Neural-network predictions for possibly hypothetical materials

Mg2Au on BeTe(110) / ML-DFT-r2SCAN / specific interface energy γ_i 0.2 J m⁻²
VIr3 on 4H-SiC(0001) / ML-DFT-r2SCAN / specific interface energy γ_i 1.1 J m⁻²